ML estimates for materials that may not exist:

| Compound | Space group | System | Functional | Remark | Result |
|---|---|---|---|---|---|
| amorphous Ti80Ta20 oxide | - | - | ML-DFT-r2SCAN | a learned potential made the glass | total dielectric constant (electronic + ionic) 29 |
| Si5Se6S89 glass | - | - | ML-r²SCAN+D3 | a learned potential made the glass | predicted electronic gap not counting tail states 2.5 eV |
| Pb0.5Ba0.5TiO3/PbHfO3 heterojunction, strained to Sr0.5Pb0.5TiO3 (001) | - | - | an ML model of a dielectric-dependent hybrid with spin–orbit coupling | this method failed a lab check | hole barrier from Ba0.5Pb0.5TiO3 into PbHfO3 0.1 eV |
| monoclinic arsenious sulfide | C2/m, No. 12 | - | ML-DFT-HSE06 | - | predicted band gap 1.5 eV |
| trigonal Cu15Sc8 | P3m1, No. 156 | - | ML-r²SCAN+rVV10 | - | elastic shear modulus 39 GPa |
| monoclinic Ta5Si4 | P2_1/c, No. 14 | neutral Ta-site vacancy, Ta-rich | ML-DFT-r2SCAN | - | E_f 1.6 eV |
| (110)-oriented tetragonal ZnY2O4 surface | P4_2/mbc, No. 135 | - | ML-r²SCAN+rVV10 | - | ionization energy 5.3 eV |
| tetragonal InBP2 | I-42d, No. 122 | - | ML-r²SCAN+rVV10 | without LO-TO splitting | highest-frequency Γ mode without LO–TO splitting 671 1/cm |